# Predictions of a model fitted to DFT for known or invented materials (not simulated directly)

amorphous Ge47Si27Mg19Ti7 oxide by an ML model of a learned potential → density 3.04 g/cm³
amorphous Si32S68 by an ML model of a learned potential → density 1.79 g/cm³
amorphous As19S81 by an ML model of a learned potential → density 2.43 g/cm³
a-Ge35Si9Se56 (at.%) by an ML model of a learned potential → density 4.26 g/cm³
a-La2O3–Al2O3–SiO2–TiO2 (38.5 mol% La2O3, 25.4 mol% Al2O3, 23 mol% SiO2, 13.1 mol% TiO2) by an ML model of a learned potential → density 4.71 g/cm³
a-Ge24Sb13Te63 (at.%) by an ML model of a learned potential → density 5.63 g/cm³
a-SiO2–Ta2O5–TiO2 (87.4 mol% SiO2, 5.3 mol% Ta2O5, 7.4 mol% TiO2) by an ML model of a learned potential → density 2.71 g/cm³
a-Ge23Si22Se55 (at.%) by an ML model of a learned potential → density 3.76 g/cm³
a-Si0.52Y0.39Ta0.09O1.23N0.41 by an ML model of a learned potential → density 4.32 g/cm³
a-Ga21Si6Se19S54 (at.%) by an ML model of a learned potential → density 2.98 g/cm³
a-MgO–Al2O3–Ta2O5 (70.1 mol% MgO, 16.9 mol% Al2O3, 13 mol% Ta2O5) by an ML model of a learned potential → density 4.55 g/cm³
a-Ga16Ge48Sb6S30 (at.%) by an ML model of a learned potential → density 4.32 g/cm³
a-Y0.45Si0.36La0.19O1.49N0.13 by an ML model of a learned potential → density 4.63 g/cm³
amorphous Mg60Si40 oxynitride with 36% N by an ML model of a learned potential → density 2.85 g/cm³
a-Ge19As25Te9Se47 (at.%) by an ML model of a learned potential → density 4.33 g/cm³
a-SiO2–Al2O3 (70.1 mol% SiO2, 29.9 mol% Al2O3) by an ML model of a learned potential → density 2.44 g/cm³